formula	space group	theory	static relative permittivity
CuCdSF	P4/nmm	ML-DFT-r2SCAN	21.8
KCdAsO4	Pnma	ML-DFT-r2SCAN	8.1
BiMo₂O₁₆As₄	P2₁/c	ML-r2SCAN+U and HSE06	12.9
IrBeTaO₅	I4₁/a	ML-DFT-HSE06	18.5
Na4YSb3O8	R-3m	ML-DFT-r2SCAN	14.6
Li₂S	Fm3̄m	ML-DFT-r2SCAN	7.1
Bi2Sb2Te3Se3	R3m	ML-r2SCAN+rVV10	89
AgSrSb	P6₃mc	ML-r2SCAN and r2SCAN+rVV10	18.3
ZnBe2Se3	Cc	ML-DFT-r2SCAN	8.4
Ba2Ca4La2SnN2O7	P-1	ML-DFT-r2SCAN	34.9
Fe₂Se₃O₁₂	Pbcn	ML-r2SCAN+U+rVV10, with HSE06's ε∞	9.2
Ba₃GeO₅	P4/ncc	ML-r2SCAN0	16.9